Estimates, from a fitted model

Table. ML-estimated a-axis length [angstroms].
Li1 Sc1 Sn1 (P6$_{3}$mc, no. 186) | 5.39
CeNi3B0.2Si0.8 (P4mm) | 4.96
Ba1 H2 O10 P2 Zn3 (R$\bar{3}$m, no. 166) | 6.6
Nd4InSbSe9 (P43212) | 9.9
HgTe$_{0.89}$S$_{0.11}$ (F$\bar{4}$3m, no. 216) | 7.0
C2 Mg1 Rh2 (P$\bar{3}$m1, no. 164) | 3.51
Rb1 Sc1 Se2 (R$\bar{3}$m, no. 166) | 4.00
Ge3 H3 Nd1 O6 (R3m, no. 160) | 12.2